Surrogate-model predictions

## LiPd(10-11) on top of NbP(103)
estimated r2SCAN+rVV10 results
work of separation: 2.43 J/m²

## GaAs(100) on top of KZnF3(100)
estimated r2SCAN+rVV10 results
work of separation: 0.9 J/m²

## Cr(111) on top of VRh3(110)
estimated r2SCAN+rVV10 results
work of separation: 5.11 J/m²

## ThO2(110) on top of BaSnO3(100)
estimated r2SCAN+rVV10 results
work of separation: 1.56 J/m²

## MoP(10-11) on top of cubic La(111)
estimated r2SCAN+rVV10 results
work of separation: 3.15 J/m²

## Pm-3m NbRh3(100) on Pm-3m TbMg(110)
estimated r2SCAN+rVV10 results
work of separation: 3.95 J/m²

## TbZn(110) on top of SrSi6N8(100)
estimated r2SCAN+rVV10 results
remark: this method failed a lab check: work of separation
work of separation: 2.55 J/m²

## Zr9S2(001) on top of Ta(100)
estimated r2SCAN+rVV10 results
work of separation: 3.89 J/m²

## Pm-3m YPd3(100) on Pnma LaYO3(100)
estimated r2SCAN+rVV10 results
remark: this method failed a lab check: work of separation
work of separation: 1.55 J/m²

## hexagonal CdS(10-10) on top of RbYS2(11-20)
estimated r2SCAN+rVV10 results
work of separation: 0.7 J/m²

## Pm-3m LuPd(111) on P63/mmc Hf(10-10)
estimated r2SCAN+rVV10 results
work of separation: 3.13 J/m²

## Cu(110) on top of LuNbO4(110)
estimated r2SCAN+rVV10 results
remark: this method failed a lab check: work of separation
work of separation: 1.1 J/m²

## MoN(10-10) on top of ScGe2(021)
estimated r2SCAN+rVV10 results
work of separation: 2.36 J/m²

## I41/amd CaCrO4(100) on Pna21 ZnCl2(100)
estimated r2SCAN+rVV10 results
work of separation: 0.71 J/m²

## Ag(111)/BaSO4(100) (baryte type) interface
estimated r2SCAN+rVV10 results
remark: this method failed a lab check: a work of adhesion's change between two substrates
work of separation: 0.42 J/m²

## ThRh3(110) on top of NiAl(110)
estimated r2SCAN+rVV10 results
work of separation: 4.33 J/m²

## NbC(100) on top of BeS(100)
estimated r2SCAN+rVV10 results
remark: this method failed a lab check: work of separation
work of separation: 1.09 J/m²

## Li2Te(111) on top of SrMg2As2(10-11)
estimated r2SCAN+rVV10 results
work of separation: 0.71 J/m²

## Ti(0001) on MoB(110) (α-MoB structure)
estimated r2SCAN+rVV10 results
remark: this method has passed no lab check, and failed one on pairs that react
work of separation: 4.92 J/m²

## SrH2(100) on top of CdP2(100)
estimated r2SCAN+rVV10 results
work of separation: 0.78 J/m²

## TmTl(111) on top of PrH2(111)
estimated r2SCAN+rVV10 results
work of separation: 1.45 J/m²

## Au(110) on top of Ti2O(01-11)
estimated r2SCAN+rVV10 results
work of separation: 3.1 J/m²

## MoB(001) on top of 1T'-MoTe2(001)
estimated r2SCAN+rVV10 results
work of separation: 1.19 J/m²

## PdAs2(100) on top of SrMg2N2(0001)
estimated r2SCAN+rVV10 results
remark: this method failed a lab check: work of separation
work of separation: 1.2 J/m²

## Pt2B(0001) on top of ZrTe5(021)
estimated r2SCAN+rVV10 results
work of separation: 1.53 J/m²

## Ni3C(01-12) on top of CaSb2O6(11-20)
estimated r2SCAN+rVV10 results
remark: this method failed a lab check: work of separation
work of separation: 2.31 J/m²

## Immm V3B4(001) on Fd-3m Si(110)
estimated r2SCAN+rVV10 results
remark: this method failed a lab check: work of separation
work of separation: 4.03 J/m²

## Ga(001) on top of CuAu(001)
estimated r2SCAN+rVV10 results
work of separation: 2.53 J/m²

## LaPb3(100) on top of Ca(111)
estimated r2SCAN+rVV10 results
work of separation: 1.62 J/m²

## Pnma Ir2Si(100) on P21/c TaON(111)
estimated r2SCAN+rVV10 results
remark: this method failed a lab check: work of separation
work of separation: 2.01 J/m²

## Ta2C(0001) on top of AlB2(0001)
estimated r2SCAN+rVV10 results
work of separation: 6.62 J/m²

## MnF2(100) on top of SiC(100) [F-43m]
estimated r2SCAN+rVV10 results
work of separation: 1.78 J/m²